Surrogate-model predictions

ML-predicted r2SCAN+rVV10 run on film of MgTe2 (100) on SrZrN2 (10-14) finished: work of separation (WoS) = 0.71 J m-2
ML-predicted r2SCAN+rVV10 run on film of NiSb2 (110) on Na (110) finished: work of separation (WoS) = 1.3 J m-2
ML-predicted r2SCAN+rVV10 run on film of CuAl (001) on LaCuOS (102) (remark: this method failed a lab check: work of separation) finished: work of separation (WoS) = 1.69 J m-2
ML-predicted r2SCAN+rVV10 run on film of LaPd3 (110) on LuPd (110) finished: work of separation (WoS) = 3.39 J m-2
ML-predicted r2SCAN+rVV10 run on film of NbC (100) on NbGe2 (0001) finished: work of separation (WoS) = 2 J m-2
ML-predicted r2SCAN+rVV10 run on La(001) on HfO2(−111) (baddeleyite structure) (remark: this method failed a lab check: a work of adhesion's change between two substrates) finished: interfacial cleavage energy = 1.55 J m-2
ML-predicted r2SCAN+rVV10 run on film of Ta (110) on Ti3AlN (100) finished: work of separation (WoS) = 3.83 J m-2
ML-predicted r2SCAN+rVV10 run on film of BaNiO3 (11-20) on ScNbO4 (010) finished: work of separation (WoS) = 1.35 J m-2